# Surrogate-model predictions for materials that may not exist (not simulated directly)

| Crystal | Space group | System | Method | Remark | Result |
|---|---|---|---|---|---|
| film of rock-salt LiF (100) on cubic K₂SiF₆ (111) | - | - | ML-r²SCAN+rVV10 with HSE06 band edges | - | valence-band edge of LiF above that of K₂SiF₆ 0.49 eV |
| MgPt(CN₂)₂(110) slab | I2₁2₁2₁ | - | ML-r2SCAN | - | ionisation energy 5.80 eV |
| Ag (100) contact to 1L SnS₂ | - | - | ML-r²SCAN+rVV10 | - | unrelaxed work of adhesion 0.94 J/m² |
| glassy Ge₀.₂₆Si₀.₁₁As₀.₂₈Se₀.₂₂S₀.₁₃ | - | - | an ML model of a learned potential | - | ρ 3.99 g/cm³ |
| amorphous As16Ge4Se68Te12 | - | - | ML-r²SCAN+D3 | a learned potential made the glass | energy of formation (E_form) 0.02 eV atom⁻¹ |
| Nd₃Mg₂Hg₂Te₃F₁₁(100) slab | P2₁ | from the bulk band edges | ML-HSE06 | 4f levels left out | ionisation energy 5.65 eV |
| Sr₂HoBe₂InO₇ | Ima2 | - | ML-r2SCAN | - | hole effective mass mp* 1.76 m_0 |
| MgN₂Cl₂ | C2/m | - | ML-r²SCAN+rVV10 | - | CBM effective mass 1.89 m_0 |
| KTaBeS₂O₂ | R32 | - | ML-r²SCAN+rVV10 | - | predicted E_gap 3.25 eV |
| glassy Sn₀.₄₃In₀.₂₉Ge₀.₁₇P₀.₁₁O₁.₉₁ | - | - | ML-r²SCAN with HSE06's shift | a learned potential made the glass; this method failed a lab check | predicted optical band gap Eg from the Tauc plot 2.74 eV |
| ThTlInCl₆ | Fm-3m | - | ML-HSE06 | - | predicted E_gap 4.44 eV |
| ZnCoF₅(001) slab | P2₁/c | - | ML-r²SCAN+U | - | ionisation energy 9.14 eV |
| Li₃TiO₄ | P2₁2₁2₁ | - | ML-r²SCAN+U and HSE06 | - | static dielectric constant κ 10.1 |
| CaCdO2 | Pnma | (101) surface | ML-r2SCAN | - | ionisation energy 4.37 eV |
| HfRhSb | Pc | V_Sb defect | ML-DD-RSH-CAM | further charges may be stable | (+/0) donor level above the valence band 0.44 eV |
| InGaAs (In fraction 0.9375)/GaAsSb (Sb fraction 0.75) heterojunction grown on InP(001) | - | - | ML-HSE06 + spin-orbit coupling | this method failed a lab check | valence-band edge of In₀.₉₃₇₅Ga₀.₀₆₂₅As above that of GaAs₀.₂₅Sb₀.₇₅ -0.49 eV |
| Sr₄OI₆ | P6₃mc | at 300 K | ML-r²SCAN+rVV10 | - | phonon thermal conductivity of the isotopically pure crystal 0.59 W m-1 K-1 |
| Zn4In24Ga2Bi7 | I4/mmm | - | ML-r2SCAN | - | predicted E_gap 0.00 eV |
| Zr | P63/mmc | dilute Sr solute | ML-r2SCAN | - | ΔH_sol (elemental solute reference) 1.94 eV |
| Al₀.₉₃₇₅Ga₀.₀₆₂₅As₀.₈₇₅P₀.₁₂₅/InAlAs (In fraction 0.25) heterojunction grown on GaAs(001) | - | - | ML-HSE06 + spin-orbit coupling | this method failed a lab check | valence-band edge of Al₀.₉₃₇₅Ga₀.₀₆₂₅As₀.₈₇₅P₀.₁₂₅ above that of In₀.₂₅Al₀.₇₅As -0.26 eV |
| Ca₆Y₂ZnSi₃Pd₂₄ | R-3m | - | ML-r2SCAN | - | bulk elastic modulus 120 GPa |
| Mg2Mn3O8 | Pmn21 | - | ML-r²SCAN, with HSE06's ε∞ | - | static dielectric constant κ 12.3 |
| YNb₃C₃(111) slab | Pm-3m | - | ML-r2SCAN | - | surface energy γ 1.97 J/m² |
| LuSbTe₃ | R3m | Hᵢ defect | ML-HSE06 | further charges may be stable | (+/0) donor level above the valence band 0.57 eV |